| Compound | Space group | System | Theory | Remark | Result |
|---|---|---|---|---|---|
| MgBe$_{6}$O$_{7}$ | R3, #146 | - | ML-HSE | - | energy of formation -2.76 eV per atom |
| amorphous Si0.8P0.2O2.1 on 4H-SiC | - | - | ML-r2SCAN with hybrid band edges | a learned potential made the glass; this method failed a lab check | electron barrier 3.56 eV |
| glassy Sn-S-In (38 at.% S and 23 at.% In, balance Sn) | - | - | ML-r2SCAN+rVV10 | a learned potential made the glass | formation energy -0.27 eV/atom |
| a-Zn$_{0.9}$Sc$_{0.1}$O$_{1.05}$/GaN stack | - | - | ML-r2SCAN with hybrid band edges | a learned potential made the glass; this method failed a lab check | electron barrier -0.50 eV |
| GaS (gallium(II) sulfide) | P-6m2, #187 | N at the S position ($\mathrm{N_{S}}$) | ML-DD-RSH-CAM | further charges may be stable | transition level above valence band (0/-1) 0.96 eV |
| Sb impurity in Ag at T = 700 K | - | - | ML-r²SCAN | - | free energy of segregation to grain boundaries -0.16 eV |
| CaPb(CO$_{3}$)$_{2}$ | P-1, #2 | (011) slab, from the bulk band edges | ML-HSE | - | ionization potential 7.11 eV |
| Ba$_{0.5}$Pb$_{0.5}$Hf$_{0.75}$Ti$_{0.25}$O$_{3}$/BiAlO$_{3}$ heterojunction on BiScO$_{3}$(001) | - | - | an ML model of a dielectric-dependent hybrid+SOC | this method failed a lab check | hole barrier from the first layer into the second -0.02 eV |
| YRhZnSi2 | I-4m2 | - | ML-r²SCAN | - | plasma frequency 4.36 eV |
| ordered CdSe$_{0.75}$S$_{0.25}$ | Pmn2$_{1}$, #31 | O at an interstitial site ($\mathrm{O_{i}}$) | an ML model of the study of a defect (r2SCAN, against HSE06's band edges) | further charges may be stable | defect's formation energy in mid-gap, under the growth that favours it 1.89 eV |
| Cu3Au-type HfIr$_{3}$(110)/orthorhombic perovskite NdScO$_{3}$(100) | - | - | ML-r2SCAN+rVV10 with HSE06 band edges | this method failed a lab check; 4f levels left out | electron barrier 2.60 eV |
| TaRhPt$_{2}$ | Pmmn, #59 | - | ML-r²SCAN | - | bulk modulus 285 GPa |
| glassy gallium titanium strontium oxide (Ga$_{0.43}$Ti$_{0.32}$Sr$_{0.25}$O$_{1.535}$) | - | - | an ML model of a learned potential | - | density 4.32 g/cm³ |
| Hf$_{2}$Sc$_{2}$Al$_{12}$GaCu | P3m1, #156 | - | ML-r²SCAN | - | bulk modulus 103 GPa |
| K$_{3}$MoO$_{4}$ | Fmm2, #42 | - | ML-r2SCAN+U and HSE06 | - | electronic permittivity 2.87 |
| amorphous SiO$_{2}$/HfO$_{2}$ with a mixed-oxide dipole layer (75% Y, 25% Sc) | - | - | ML-r²SCAN | a learned potential made the glass; this method failed a lab check; the HfO2 is largely crystalline | threshold shift -0.332 V |